A fitted model's guesses for possibly hypothetical materials (not simulated directly):

When the NaNbO3/PbTiO3 heterojunction, coherently strained to (001)-oriented PbTiO3 is calculated with an ML model of a dielectric-dependent hybrid + spin-orbit coupling (remark: this method failed a lab check), the ΔE_c (PbTiO3 relative to NaNbO3) is 0.20 eV.

We ran an ML model of a dielectric-dependent hybrid + spin-orbit coupling on the Ca0.5Pb0.5TiO3/BaHf0.25Ti0.75O3 heterojunction, coherently strained to (001)-oriented SrZr0.75Sn0.25O3 (remark: this method failed a lab check) and found that its ΔE_c (BaHf0.25Ti0.75O3 relative to Ca0.5Pb0.5TiO3) is -0.01 eV.